Machine-learning estimates, not calculations

| Crystal | Theory | Remark | Separation work [J/m2] |
|---|---|---|---|
| Cmcm NiB(010) on Fm-3m NbC(100) | estimated r²SCAN+rVV10 | - | 2.16 |
| GaAs(100) on BAs(110) | estimated r²SCAN+rVV10 | - | 1.52 |
| CuAl2(101) on Au(100) | estimated r²SCAN+rVV10 | - | 2.9 |
| NbIr3(100) on RuO2(101) | estimated r²SCAN+rVV10 | - | 4.24 |
| KO(110) on Sb2Se3(100) | estimated r²SCAN+rVV10 | - | 0.47 |
| VIr3(110) on Bi2In4S9(100) | estimated r²SCAN+rVV10 | this method failed a lab check: work of separation | 1.76 |
| ThSe(100) on cubic CdSe(100) | estimated r²SCAN+rVV10 | this method failed a lab check: work of separation | 1.17 |
| Cu(100) on KF(100) | estimated r²SCAN+rVV10 | this method failed a lab check: work of separation | 0.32 |
| TiGe2(010) on CeO2(111) | estimated r²SCAN+rVV10 | this method failed a lab check: work of separation | 1.45 |
| VN(100) on CaH2(011) | estimated r²SCAN+rVV10 | this method failed a lab check: work of separation | 1.58 |
| R-3m LaCuO2(01-12) on P43212 Cu2S(101) | estimated r²SCAN+rVV10 | - | 0.71 |
| P4/nmm LaOF(101) on Fm-3m GeTe(111) | estimated r²SCAN+rVV10 | - | 0.6 |